We used a machine-learned model to estimate what the named method would give for every value below; these are not calculations or measurements. Some random noise has been added.

With ML-estimated HSE06, the pair binding energy (energy of the isolated neutral defects minus that of the neutral pair) for the first-neighbour pair formed by an interstitial Cr atom and one H atom in an interstitial position in SiGe, ordered as zinc blende (the real alloy is random) is 1.6 eV.
Here the pairing energy (isolated neutral defects minus neutral pair, positive if bound) for the Ti interstitial in the first coordination shell of Nb occupying one Ga site in In0.5Ga0.5As, with In and Ga in alternate (001) planes (the real alloy is mostly random) is given by ML-estimated HSE06 as 1.2 eV.
Result for the TiN(001)/PtSi(011) (MnP structure) stack with a sheet density of 1.0e15 B atoms per cm² between the layers (remark: not checked against measurements), ML-estimated r2SCAN level, work of separation after relaxation: 1.3 J/m2.
Q: What is the ML-estimated r2SCAN+rVV10 work of separation after relaxation for antifluorite-type Na2O(111) covered first with Cr at an areal density of 5.8 nm^-2 and then with Ir(111) (remark: this method failed a lab check: a work of adhesion's change between two substrates)? A: 2.6 J/m².
For the defect binding energy (pair and separate parts all uncharged, positive means bound) of the Re-on-Si substitution as a nearest neighbour of the B interstitial in SiGe, ordered as zinc blende (the real alloy is random), ML-estimated HSE06 yields about 2.47 eV.
At the ML-estimated r2SCAN level, the work of adhesion (energy per area to part the interface into relaxed surfaces, leaving the impurity where the energy is lower) for the Au(111)/W2C(111) (ζ-Fe2N structure) stack with O at a dose of 6.1e14 cm^-2 between the layers (remark: not checked against measurements) is about 0.5 J/m2.
In this work, the bulk-to-interface segregation energy for a single In atom replacing Si at the boundary between Si(110) and a film of AuZn (remark: an idealized interface) at the ML-estimated r2SCAN level is -1.2 eV.
Entry for the Cu3Au(111)/Co-ended CoSi(111) (FeSi structure) interface with S at a coverage of 0.25 ML (remark: this method has passed no lab check, and failed one on pairs that react): ML-estimated r2SCAN+rVV10 interfacial work of separation (both surfaces relaxed, impurity retained by the one that binds it more strongly) = 1.5 J/m².
Question: For Zn at a site normally held by Si at the interface that Si(110) forms with HfRu (remark: an idealized interface), what is the interface segregation energy in ML-estimated r2SCAN? Answer: -2.4 eV.
Next is an interstitial F atom at an interface site in the Gd3Si5/Ge(001) stack (remark: an idealized interface), where ML-estimated r2SCAN puts the segregation energy (energy change on moving the dopant from inside the semiconductor to its most stable interface site) at about -2.9 eV.
ML-estimated HSE06 capture energy (drop in energy on adding one neutral interstitial to the neutral cluster) for the complex formed when the Sc_i defect joins the Mg4V complex in silicon: 2.5 eV.
